ML estimates for possibly hypothetical materials (not calculations)

[ML-hybrid DFT (HSE06)] a-Ga10Sb5Se66Te19 (remark: a learned potential made the glass): estimated gap without tail states = 1.51 eV
[ML-hybrid DFT (HSE06)] amorphous 76.8SiO2-17.9TiO2-5.3Ta2O5 (mol%) (remark: a learned potential made the glass): estimated gap with tail states = 5.02 eV
[ML-DFT (r2SCAN)] amorphous Al45Mg37Sb18 oxide (remark: a learned potential made the glass): estimated gap with tail states = 3.32 eV
[ML-hybrid DFT (HSE06)] amorphous 40Ga2O3-38Y2O3-22Ta2O5 (mol%) (remark: a learned potential made the glass): estimated gap with tail states = 4.91 eV
[ML-DFT (r2SCAN)] amorphous Si53Sc37Ta10 oxide (remark: a learned potential made the glass): estimated gap with tail states = 4.16 eV
[ML-hybrid DFT (HSE06)] amorphous Ta41Si32Mg20Sc7 oxide (remark: a learned potential made the glass): estimated gap with tail states = 5.02 eV
[ML-r2SCAN+D3] a-As23Ge30Te23Se24 (remark: a learned potential made the glass): estimated gap without tail states = 1.18 eV
[ML-hybrid DFT (HSE06)] amorphous 34.9Al2O3-20.2Y2O3-29.5SiO2-15.5TiO2 (mol%) (remark: a learned potential made the glass): estimated gap with tail states = 4.73 eV
[ML-hybrid DFT (HSE06)] amorphous 65.3MgO-31.1SiO2-3.6Ta2O5 (mol%) (remark: a learned potential made the glass): estimated gap with tail states = 5.23 eV
[ML-DFT (r2SCAN)] amorphous Al51Ge40Y9 oxide (remark: a learned potential made the glass): estimated gap with tail states = 3.83 eV
[ML-hybrid DFT (HSE06)] amorphous Sb17As15Ge12Se56 (remark: a learned potential made the glass): estimated gap without tail states = 2.09 eV
[ML-hybrid DFT (HSE06)] a-Ge34Sb14S52 (remark: a learned potential made the glass): estimated gap without tail states = 2.08 eV
[ML-DFT (r2SCAN)] amorphous Mg57Si43 oxynitride with 11% N (remark: a learned potential made the glass): estimated gap with tail states = 3.52 eV
[ML-hybrid DFT (HSE06)] amorphous 67.5SiO2-27.2Al2O3-5.3Ta2O5 (mol%) (remark: a learned potential made the glass): estimated gap with tail states = 5.37 eV
[ML-DFT (r2SCAN)] amorphous Si71Ta29 oxynitride with 30% N (remark: a learned potential made the glass): estimated gap with tail states = 2.44 eV
[ML-DFT (r2SCAN)] amorphous 80TeO2-20MgO (mol%) (remark: a learned potential made the glass): estimated gap with tail states = 2.38 eV
[ML-hybrid DFT (HSE06)] amorphous Ga91Ti9 oxynitride with 38% N (remark: a learned potential made the glass): estimated gap with tail states = 3.13 eV
[ML-hybrid DFT (HSE06)] amorphous 79SiO2-21SrO (mol%) (remark: a learned potential made the glass): estimated gap with tail states = 5.42 eV
[ML-hybrid DFT (HSE06)] a-Sb15As21S29Se35 (remark: a learned potential made the glass): estimated gap without tail states = 2.15 eV
[ML-r2SCAN+D3] amorphous Sb26Ge18Ga10Te40Se6 (remark: a learned potential made the glass): estimated gap without tail states = 1.04 eV
[ML-hybrid DFT (HSE06)] a-Sb23Si38Ge11Te18Se10 (remark: a learned potential made the glass): estimated gap without tail states = 1.48 eV
[ML-r2SCAN+D3] a-As22S9Se69 (remark: a learned potential made the glass): estimated gap without tail states = 1.67 eV
[ML-DFT (r2SCAN)] amorphous 35.5Al2O3-25.8Y2O3-25.8SiO2-12.9TiO2 (mol%) (remark: a learned potential made the glass): estimated gap with tail states = 3.52 eV
[ML-hybrid DFT (HSE06)] amorphous Ge36Ga13Se51 (remark: a learned potential made the glass): estimated gap without tail states = 1.97 eV